Estimates, from a fitted model

Columns: ML-estimated formation energy [eV/at.]; ML-estimated microhardness [HV]; ML-estimated coefficient of thermal conductivity [W/(m K)]
Cu0.82Ag0.18I, -0.34, 76, 0.77
orthorhombic SbHO2 (Pnma, no. 62), -1.23, 240, 2.44
SrBi2Se2I4, -0.83, 75, 0.399
Cs3P, -0.39, 65, 0.492
CaSn2, -0.51, 170, 11.4
CaLa3AgSb3As, -1.23, 300, 1.22
Mg2Ca(PO4)2, -3.10, 539, 2.14
Pb3SeO6, -1.10, 210, 1.14
MgH2SeO5, -1.51, 350, 2.73
monoclinic RbFeBr4 (P21/c, no. 14), -1.18, 65, 0.98
potassium hexabromotitanate(IV), -1.70, 90, 0.61
Rb2ReH9, -0.24, 100, 1.65
TeCrBr4, -0.70, 130, 0.86
hexagonal trifluoroarsine (P63, no. 173), -2.19, 90, 1.23
Ca(PF6)2, -3.09, 160, 1.47
WNi8, -0.05, 450, 27.0
TiGe3, -0.34, 460, 29.2
Na3Zn4SiN5, -0.48, 750, 3.57
Ca5Pt2, -0.66, 170, 27.1
CsPrSe2 (R-3m), -1.99, 160, 1.58
CoBi2ClS4, -0.52, 140, 0.94
TmPS4, -1.18, 260, 2.11
K2O3, -1.09, 150, 1.70
Gd5In3, -0.55, 200, 3.71
ZrFe, -0.19, 511, 45.9
In4Sb3, -0.10, 180, 10.7
CoH4, 0.12, 330, 19.0
Ba0.98Sr0.02O2, -2.22, 350, 1.76
Cs3ZnH5, -0.32, 150, 1.28
cubic scandium(II) oxide (Fm-3m, no. 225), -3.18, 1100, 40.7
PBrF6, -2.09, 140, 1.41
GaP3H12C2S2O11, -1.23, 160, 1.45